Calculated results with some random noise added

WS2 (P63/mmc), Cl in interstitial configuration [+1], bulk 2H
functional: approximate HSE06
migration energy (within the (0 0 1) plane): 0.02 eV

ferroelectric orthorhombic HfO2, Y_Hf substitutional defect with Ti at a site normally held by Hf as its nearest neighbour
functional: approximate HSE06
binding energy of the -2 complex: -0.22 eV

zinc-blende CdTe, Ag at a site normally held by Cd and a single P atom replacing Te on neighbouring sites
functional: approximate HSE06
remark: the host may rearrange around Ag_Cd–P_Te(0)
(0/-1) level measured from the valence band maximum: 0.93 eV

wurtzite GaN, Be on Ga's site next to Li on Ga's site
functional: approximate HSE06
complex binding energy for total charge -2: -0.17 eV

β-Ga2O3, titanium substituting for gallium beside a fluorine atom occupying an oxygen site
functional: approximate HSE06
fixed-charge binding energy for F_O(+1) + Ti_Ga(+1) → F_O–Ti_Ga(+2): -0.6 eV

HfZrO4 (Pc), C substituting for O paired with substitutional Y on the Hf sublattice, an ordered alloy
functional: approximate HSE06
remark: the host may rearrange around C_O–Y_Hf(+3); the host may rearrange around C_O(+4)
binding energy (positive if they attract) (C_O(+4) + Y_Hf(-1) → C_O–Y_Hf(+3)): 0.66 eV

diamond cubic Si (Fd-3m), vacancy left by a missing Si atom paired with P on the Si sublattice at nearest-neighbour distance
functional: approximate HSE06
transition level above valence band (+1/0): 0.37 eV

α-Al2O3, oxygen interstitial beside yttrium on the aluminum site
functional: approximate HSE06
remark: Y_Al–O_i(-2) is lower with its parts further apart
0/-2 charge-state transition energy above the VBM: 4.01 eV